Surrogate-model predictions

the fcc Ag (100)/orthorhombic Pd3Te2 (010) interface was studied in estimated r2SCAN+rVV10, where its work of separation equals 1.8 J m⁻². Within estimated r2SCAN+rVV10, I4/mmm ZrH2(101) on P-31m CdAs2O6(10-11) (remark: this method failed a lab check: work of separation) is found to have a work of separation of 2.4 J m⁻². Fd-3m SrPd2(111) on P63/mmc Cd(0001) was studied in estimated r2SCAN+rVV10, where its work of separation equals 1.74 J m⁻². Within estimated r2SCAN+rVV10, La (111) on a Mo-terminated Mo3Si (001) substrate (remark: this method has passed no lab check, and failed one on pairs that react) is found to have a work of separation of 2.96 J m⁻². the cubic LuS (100)/tetragonal V8N (100) interface was studied in estimated r2SCAN+rVV10, where its work of separation equals 2.66 J m⁻². the hexagonal Ti (0001)/fcc Pd (111) interface was studied in estimated r2SCAN+rVV10, where its work of separation equals 5.72 J m⁻². the orthorhombic SrSn (111)/tetragonal CoPt (001) interface was studied in estimated r2SCAN+rVV10, where its work of separation equals 2.81 J m⁻². the hexagonal Pd2Si (0001)/cubic SrCl2 (111) interface was studied in estimated r2SCAN+rVV10 (remark: this method failed a lab check: work of separation), where its work of separation equals 0.48 J m⁻². Within estimated r2SCAN+rVV10, the marcasite-type CuSe2 (101)/tetragonal HgCdTe2 (112) [zincblende (110)] interface (remark: this method failed a lab check: work of separation) is found to have a work of separation of 0.3 J m⁻². Within estimated r2SCAN+rVV10, the half-Heusler YPtSb (110)/rhombohedral SrNiF6 (10-10) interface is found to have a work of separation of 3 J m⁻². the cubic FeCo (110)/hexagonal Ru (0001) interface was studied in estimated r2SCAN+rVV10, where its work of separation equals 5.29 J m⁻². the D03 LaMg3 (100)/B2 HoMg (100) interface was studied in estimated r2SCAN+rVV10, where its work of separation equals 1.98 J m⁻². Cmcm Sr2Ta2O7(010) on P4/nmm SnO(001) was studied in estimated r2SCAN+rVV10, where its work of separation equals 0.34 J m⁻². Within estimated r2SCAN+rVV10, Rh (111) on a Ta-terminated tungsten carbide-structured TaN (10−11) substrate (remark: this method has passed no lab check, and failed one on pairs that react) is found to have a work of separation of 5.15 J m⁻². Within estimated r2SCAN+rVV10, the trigonal SrSb2O6 (10-11)/orthorhombic Y3GaO6 (110) interface is found to have a work of separation of 1.35 J m⁻². Within estimated r2SCAN+rVV10, the hexagonal Ti5Si3 (10-10)/tetragonal CsN3 (112) interface (remark: this method failed a lab check: work of separation) is found to have a work of separation of 1.3 J m⁻². Within estimated r2SCAN+rVV10, the monoclinic Nb2Se3 (10-1)/cubic TmAu (100) interface is found to have a work of separation of 2.05 J m⁻². the hexagonal Sc5Si3 (10-10)/tetragonal CuAlS2 (101) interface was studied in estimated r2SCAN+rVV10 (remark: this method failed a lab check: work of separation), where its work of separation equals 2.05 J m⁻². the α-Ti2Se (100)/hexagonal WC (11-20) interface was studied in estimated r2SCAN+rVV10, where its work of separation equals 4.08 J m⁻². Pm-3m RuAl(110) on Pm-3m YbPd(110) was studied in estimated r2SCAN+rVV10, where its work of separation equals 2.92 J m⁻². Within estimated r2SCAN+rVV10, the cubic MgAu (110)/tetragonal InGaAs2 (112) [zincblende (110)] interface (remark: this method failed a lab check: work of separation) is found to have a work of separation of 1.23 J m⁻². Within estimated r2SCAN+rVV10, the rhombohedral Pt2Te3 (0001)/perovskite SrBiO3 (011) interface (remark: this method failed a lab check: work of separation) is found to have a work of separation of 0.31 J m⁻². P6222 NbSi2(10-10) on Pm-3m CsPbBr3(110) was studied in estimated r2SCAN+rVV10 (remark: this method failed a lab check: work of separation), where its work of separation equals 1.06 J m⁻². R-3c Cr2O3(0001) on P63/mmc BaAgSb(0001) was studied in estimated r2SCAN+rVV10, where its work of separation equals 1.64 J m⁻².